Neural-network predictions for materials that may not exist (not first-principles results)

When Al3GeAsSe4S [P-1] is calculated with ML-r2SCAN (remark: without LO-TO splitting), the highest zone-center phonon is 444 cm-1.
We ran ML-r2SCAN+rVV10 on GaSbTe [Pnma, no. 62] (remark: without LO-TO splitting) and found that its highest zone-center phonon is 244 cm-1.
We ran ML-r2SCAN on LaInMoO6 [P-31c, no. 163] (remark: without LO-TO splitting) and found that its highest zone-center phonon is 742 cm-1.
We ran ML-r2SCAN on Sr5Er4Lu6B10O35 [P63/m] (remark: without LO-TO splitting) and found that its highest zone-center phonon is 1336 cm-1.
When potassium ozonide [P21/c, no. 14] is calculated with ML-r2SCAN (remark: without LO-TO splitting), the highest zone-center phonon is 1104 cm-1.
When La3ScAl8Cu6 [I4/mmm, no. 139] is calculated with ML-r2SCAN (remark: without LO-TO splitting), the highest zone-center phonon is 336 cm-1.
We ran ML-HSE06 on NiCa2(AsO4)2 [R-3m, no. 166] (remark: without LO-TO splitting) and found that its highest zone-center phonon is 912 cm-1.
We ran ML-r2SCAN on AgTaTe2 [P21/m, no. 11] (remark: without LO-TO splitting) and found that its highest zone-center phonon is 208 cm-1.
When Zn2CdW3Se12 [P21, no. 4] is calculated with ML-r2SCAN (remark: without LO-TO splitting), the highest zone-center phonon is 308 cm-1.
We ran ML-r2SCAN on platinum diphosphide [Pnnm, no. 58] (remark: without LO-TO splitting) and found that its highest zone-center phonon is 498 cm-1.
We ran ML-r2SCAN+U on BiCoVO5 [Pbca] (remark: without LO-TO splitting) and found that its highest zone-center phonon is 913 cm-1.
When HgMnF4 [I41md, no. 109] is calculated with ML-r2SCAN (remark: without LO-TO splitting), the highest zone-center phonon is 450 cm-1.